Machine-learning estimates, not calculations

bixbyite In2O3 (Ia-3), Cu at a site normally held by In and the S_O substitutional defect on neighbouring sites by surrogate HSE06 -> association energy for Cu_In(0) + S_O(+4) → Cu_In–S_O(+4) 3.89 eV